Surrogate-model predictions for real and hypothetical materials (not first-principles results).

When hexagonal YSi2 (10-10)/tetragonal Ba2ZnN2 (001) is calculated with ML-r²SCAN+rVV10 with HSE06 band edges (remark: this method failed a lab check), the n-SBH is 0.6 eV.
We ran ML-r2SCAN on orthorhombic MgScGaS4 (Pnma) and found that its mh* is 1.0 m_0.
When R-3m AgScO2(11-20) on F-43m BAs(111)B, fit 2 is calculated with ML-r²SCAN+rVV10 (remark: this method failed a lab check), the work of interfacial separation is 1.9 J/m².
We ran ML-r2SCAN on monoclinic Ga11Sn2B2Ir12Pd2 (Pm) and found that its unscreened plasma frequency is 3.6 eV.
When tetragonal CsLi2PSe4 (I-42m) is calculated with ML-HSE06, the predicted bandgap is 2.5 eV.
We ran ML-r2SCAN on GdN3O6 (P-62m) (temperature: 300) and found that its lattice contribution to the thermal conductivity at 300 K (directional average, single isotope per element, r2SCAN + BTE) is 2.3 W/mK.
When tantalum-zirconium-chromium metallic glass (73 at.% Ta, 19 at.% Zr and 8 at.% Cr) is calculated with ML-r2SCAN (remark: a learned potential made the glass), the energy of formation ΔEf is 0.2 eV atom⁻¹.
When Al on Zn's site in CaZnOS (P63mc) is calculated with an ML model of the study of a defect (r²SCAN, against HSE06's band edges, with one trapped carrier's self-interaction removed) (remark: further charges may be stable), the defect formation energy at mid-gap under the most favorable growth conditions is 1.1 eV.
We ran ML-HSE06 with spin-orbit coupling where it matters, over all directions on trigonal Mg3Si3Ag6Te4Se8 (P-3m1) (carriers: electrons) and found that its conduction-band effective mass is 0.21 m_0.
We ran ML-r2SCAN on monoclinic Ce7V4Cd7Pd12 (Cm) and found that its bulk modulus B0 is 87 GPa.
When Ni2Ga2O5 (P-1) is calculated with ML-r²SCAN+U and HSE06, the static εr is 10.
When trigonal Y3Ga6Ni18Rh3O46 (P31m) is calculated with ML-r²SCAN, quasi-harmonic to first order, the mean linear thermal expansion coefficient at 300 K from r2SCAN is 6 10⁻⁶/K.
When the interface between Sc and GaAs (001) is calculated with ML-r2SCAN, the γ_int is -3.2 J/m².
When an amorphous SiO2/HfO2 stack with an oxide layer whose cations are 75% silver and 25% carbon is calculated with ML-r2SCAN (remark: a learned potential made the glass; this method failed a lab check; the HfO2 is largely crystalline), the ΔVt is -0.92 V.
We ran ML-r²SCAN+rVV10 with HSE06 band edges on orthorhombic Ru5Si3 (010)/trigonal Mg3Sb2 (10-11) (remark: this method failed a lab check) and found that its n-SBH is 0.1 eV.
We ran ML-r²SCAN+rVV10 on C17H14FIO2S (P-1) and found that its mh* is 9 m_0.
When a-Hf29.2Al6.4O57.3N7.1 is calculated with ML-r2SCAN (remark: a learned potential made the glass), the static relative permittivity εr is 19.
When Cs2Zr3Cr2Cl2O13 (P21) is calculated with ML-r²SCAN+rVV10, the mh* is 12 m_0.
When a (11-20)-oriented surface of rhombohedral MgCdSe2 (R3m) is calculated with ML-r2SCAN, the VBM depth below vacuum is 6.2 eV.
We ran ML-HSE06 on triclinic Sr2Co(SO3)3 (P-1) and found that its predicted bandgap is 4.4 eV.
We ran ML-r2SCAN on a (110)-oriented surface of cubic MgPb7 (Fm-3m) and found that its specific surface energy is 0.3 J/m².
We ran an ML model of the study of a defect (r²SCAN, against HSE06's band edges) on Eu on Sr's site in Sr5Sn2P6 (Pbam) (remark: further charges may be stable) and found that its defect formation energy at mid-gap under the most favorable growth conditions is 0.2 eV.
When Ru in dilute solid solution in fcc zinc is calculated with ML-r2SCAN, the solution energy relative to the elemental solute is -0.1 eV.
When tetragonal TiSi5NiBe3 (P4mm) is calculated with ML-r2SCAN, the ΔHf is -0.2 eV atom⁻¹.